Surrogate-model predictions

[surrogate r2SCAN+rVV10] cubic HfW2(111)/tetragonal LaCuOS(001) (remark: this method failed a lab check: work of separation): work of separation = 3.74 J/m²
[surrogate r2SCAN+rVV10] tetragonal YB4(001)/cubic MgTe2(100) (remark: this method failed a lab check: work of separation): work of separation = 2.21 J/m²
[surrogate r2SCAN+rVV10] orthorhombic NiB(110)/hexagonal Zr5Si3(10-10): work of separation = 3.97 J/m²
[surrogate r2SCAN+rVV10] hexagonal MoC(11-20)/cubic ErMg(100): work of separation = 3.5 J/m²
[surrogate r2SCAN+rVV10] cubic Nb3Pt(111)/cubic Li(110): work of separation = 2.37 J/m²
[surrogate r2SCAN+rVV10] R-3m NiCl2(0001) on I4/mmm Ba2PbO4(110): work of separation = 0.29 J/m²
[surrogate r2SCAN+rVV10] R-3m KSmS2(10-14) on I-42d CuBSe2(101): work of separation = 0.66 J/m²
[surrogate r2SCAN+rVV10] rhombohedral PtCoO2(01-12)/hexagonal NbN(10-10): work of separation = 2.37 J/m²
[surrogate r2SCAN+rVV10] cubic LaNi2(110)/cubic Pt(100): work of separation = 4.45 J/m²
[surrogate r2SCAN+rVV10] tetragonal CuAl2(110)/tetragonal NiF2(101) (remark: this method failed a lab check: work of separation): work of separation = 1.02 J/m²
[surrogate r2SCAN+rVV10] cubic GaAs(100)/cubic AlP(110): work of separation = 1.56 J/m²
[surrogate r2SCAN+rVV10] cubic PrCd(100)/cubic TaN(100): work of separation = 1.97 J/m²